Rough figures, taken from calculations and perturbed at random.

The value we adopt for the approximate r2SCAN+rVV10 with HSE06 band edges CBM of the film relative to the substrate of the InN(11-20)/WS2(0001) heterojunction is about -0.68 eV.
At the approximate r2SCAN+rVV10 with HSE06 band edges level, the CBM of the film relative to the substrate for Fd-3m La2Zr2O7(110) on F-43m ZnSe(110) is about 1.0 eV.
For P-3m1 SrZn2As2(0001) on Fm-3m GeTe(111), approximate r2SCAN+rVV10 with HSE06 band edges gives the CBM of the film relative to the substrate as about 0.51 eV.
As for the TiO2(110) [P4_2/mnm]/GaSb(110) heterojunction, the CBM of the film relative to the substrate with approximate r2SCAN+rVV10 with HSE06 band edges comes out at 1.0 eV.
If you need the CBM of the film relative to the substrate for the InGaP2(100) [zincblende (110)]/ZnAl2S4(110) heterojunction, approximate r2SCAN+rVV10 with HSE06 band edges gives -0.09 eV.
The approximate r2SCAN+rVV10 with HSE06 band edges functional places the CBM of the film relative to the substrate for the WS2(0001)/RbLaS2(0001) heterojunction at about -2.72 eV.
Approximate r2SCAN+rVV10 with HSE06 band edges | F-43m GaN(100) on Pmc21 ScAlN2(010) [wurtzite (10-10)] | CBM of the film relative to the substrate | 0.04 eV
Approximate r2SCAN+rVV10 with HSE06 band edges predicts the CBM of the film relative to the substrate for C2/c BiO2(100) on C2/c Y2MoO6(100) to be about -1.79 eV.
Within the approximate r2SCAN+rVV10 with HSE06 band edges approximation, the CBM of the film relative to the substrate for Ia-3 La2O3(110) on I-42d MgGeAs2(110) takes the value about 0.81 eV.
If approximate r2SCAN+rVV10 with HSE06 band edges is used for the BP(110)/cubic CdSe(110) heterojunction, the resulting CBM of the film relative to the substrate is about 0.91 eV.
Based on approximate r2SCAN+rVV10 with HSE06 band edges, the CBM of the film relative to the substrate for P63/mmc AgAlO2(10-10) on Fm-3m MgO(100) is estimated at about -4.72 eV.
Applied to the Sr3GeO(010)/SiC(100) [F-43m] heterojunction, approximate r2SCAN+rVV10 with HSE06 band edges gives the CBM of the film relative to the substrate as about 0.37 eV.
For the HfPdSn(110)/GeS(100) heterojunction, approximate r2SCAN+rVV10 with HSE06 band edges gives the CBM of the film relative to the substrate as -0.7 eV.
Approximate r2SCAN+rVV10 with HSE06 band edges | the AlF3(01-12)/Sr4As2O(001) heterojunction | CBM of the film relative to the substrate | about -0.14 eV
The short answer is that the approximate r2SCAN+rVV10 with HSE06 band edges CBM of the film relative to the substrate for the BiScO3(010)/ScAlN2(010) [wurtzite (10-10)] heterojunction is about -1.8 eV.
If approximate r2SCAN+rVV10 with HSE06 band edges is used for the Ca2Pt3O8(0001)/4H SiC(0001)A heterojunction, the resulting CBM of the film relative to the substrate is about -0.99 eV.
